compound, space group, case, theory, remark, formation energy E_f of the defect with charge +1 for a Fermi level at the top of the valence band [eV]
Bi12SnO20, I23, "C on O's site, in the growth that favours it most", ML-r2SCAN with HSE06 band edges, further charges may be stable, 3.10
SrHgZn2S4, I-42m, "vacant S site, at the defect's most favorable μ limit", ML-r2SCAN with HSE06 band edges, further charges may be stable, 0.85
ordered Cd0.4Zn0.6Se0.6S0.4, P-1, "vacant S site, at the defect's most favorable μ limit", ML-r2SCAN with HSE06 band edges, further charges may be stable, 0.73
wurtz-stannite AgCd2GaS4, -, "Nd-on-Cd substitution, at the defect's most favorable μ limit", ML-r2SCAN with HSE06 band edges, further charges may be stable, -0.28
CuBSe2, Pna21, "Br-on-Se substitution, at the defect's most favorable μ limit", ML-r2SCAN with HSE06 band edges, further charges may be stable, 1.39
Cs4BaP2, R-3m, "Se-on-P substitution, at the defect's most favorable μ limit", ML-r2SCAN with HSE06 band edges, further charges may be stable, -0.34
BaAgSb, P63/mmc, "Zn on Ag's site, in the growth that favours it most", ML-r2SCAN+rVV10 with HSE06 band edges, further charges may be stable, 0.40
YAgTe2, P-421m, "I-on-Te substitution, at the defect's most favorable μ limit", ML-r2SCAN+rVV10 with HSE06 band edges, further charges may be stable, 0.33
arsenic trisulfide, P-1, "N-on-S substitution, at the defect's most favorable μ limit", ML-r2SCAN+rVV10 with HSE06 band edges, further charges may be stable, 2.53
NiCoO2, Pna21, "vacant Ni site, at the defect's most favorable μ limit", ML-r2SCAN with HSE06 band edges, further charges may be stable, 1.19
antimony sulfate, P21/c, "N-on-O substitution, at the defect's most favorable μ limit", ML-r2SCAN with HSE06 band edges, further charges may be stable, 2.82
GaVO4, P-1, "interstitial Ga, in the growth that favours it most", ML-r2SCAN with HSE06 band edges, further charges may be stable, -0.38
yttrium oxide, Ia-3, "Zr-on-Y substitution, at the defect's most favorable μ limit", ML-r2SCAN with HSE06 band edges, further charges may be stable, -4.28
ordered CdTe0.5Se0.5, I-42d, "In-on-Cd substitution, at the defect's most favorable μ limit", ML-r2SCAN+rVV10 with HSE06 band edges, further charges may be stable, -0.95
Ca2ScSbO6, P21/c, "La-on-Ca substitution, at the defect's most favorable μ limit", ML-r2SCAN with HSE06 band edges, further charges may be stable, -3.22
SrZn4Te4S, Imm2, "vacant Te site, at the defect's most favorable μ limit", ML-r2SCAN+rVV10 with HSE06 band edges, further charges may be stable, 1.44
Ba4Li2Th2Ti2O13, R3, "H interstitial defect, at the defect's most favorable μ limit", ML-r2SCAN with HSE06 band edges, further charges may be stable, -2.02
Ag2(OH)I, P63mc, "Sr on Ag's site, in the growth that favours it most", ML-r2SCAN with HSE06 band edges, further charges may be stable, 0.98
Ra2Al6O11, Pnnm, "Al self-interstitial, at the defect's most favorable μ limit", ML-r2SCAN with HSE06 band edges, further charges may be stable, 0.21
BaZnTe2O7, Ama2, "interstitial H, in the growth that favours it most", ML-r2SCAN with HSE06 band edges, further charges may be stable, -1.52
SrYF5, C2/c, "S-on-F substitution, at the defect's most favorable μ limit", ML-r2SCAN with HSE06 band edges, further charges may be stable, -0.63
Mg6SeS5, C2/m, "Eu-on-Mg substitution, at the defect's most favorable μ limit", ML-r2SCAN with HSE06 band edges, further charges may be stable, -0.34
zinc metaarsenite, P21/c, "Br-on-O substitution, at the defect's most favorable μ limit", ML-r2SCAN+rVV10 with HSE06 band edges, further charges may be stable, -0.74
Ca3Ga2Si3O12, P-6m2, "H interstitial defect, at the defect's most favorable μ limit", ML-r2SCAN with HSE06 band edges, further charges may be stable, -2.03
pyrite-type SiN2, -, "H interstitial defect, at the defect's most favorable μ limit", ML-r2SCAN with HSE06 band edges, further charges may be stable, 1.47
Ag2HgO2, I4/mmm, "Br-on-O substitution, at the defect's most favorable μ limit", ML-r2SCAN with HSE06 band edges, further charges may be stable, 1.10
Ca3SnSe2S2, P4/mmm, "F-on-S substitution, at the defect's most favorable μ limit", ML-r2SCAN with HSE06 band edges, further charges may be stable, 0.94
WO3, P21/c, "interstitial H, in the growth that favours it most", ML-r2SCAN with HSE06 band edges, further charges may be stable, -2.47
Li2BON, Pmmn, "Hg-on-B substitution, at the defect's most favorable μ limit", ML-r2SCAN with HSE06 band edges, further charges may be stable, 2.25
PdO2, Fm-3m, "V on Pd's site, in the growth that favours it most", ML-r2SCAN with HSE06 band edges, further charges may be stable, -0.43
Sr6Bi3BO3, I4mm, "vacant Bi site, at the defect's most favorable μ limit", ML-r2SCAN+rVV10 with HSE06 band edges, further charges may be stable, 0.08